These notes report only estimates from a machine-learned model of what the named methods would give, not calculations or measurements. Some random noise has been added.

For reference, the estimated HSE06 pair dissociation energy (energy needed to split the neutral pair into isolated neutral defects) for one Ge atom in place of a host Mg atom next to an interstitial Cu atom in MgO (Fm-3m) is 1.7 eV.
The estimated HSE06 value of the binding energy for SiGe, ordered as zinc blende (the real alloy is random) containing one Sn atom in place of a host Ge atom and an extra Li atom between lattice sites as nearest neighbours (remark: all defects neutral) is 0.2 eV.
We report the estimated r2SCAN+rVV10 work of separation (relaxed, with the impurity staying on whichever surface gives the lower energy) for an overlayer of Ru(0001) on tetragonal zirconia-type HfO2(001) with C at 0.17 monolayer coverage at the buried interface (remark: this method failed a lab check: a work of adhesion's change between two substrates) as 1.6 J/m².
[estimated r2SCAN] The interfacial segregation energy (energy at the preferred interface site, taking the semiconductor interior as zero) for the Ti_i defect at the plane of contact between Ir2Si (Co2Si type) and Si(111) (remark: an idealized interface) is about -2.9 eV.
Estimated HSE06 neutral complex binding energy for one C atom in place of a host Se atom and the C_Se substitutional defect in adjacent positions in the monolayer MoSe2 lattice: 0.4 eV.
Applied to Ga on a host lattice site sitting between the PtGe2 (CaCl2 type) film and the Si(110) surface (remark: an idealized interface), estimated r2SCAN gives the interfacial segregation energy as -1.0 eV.
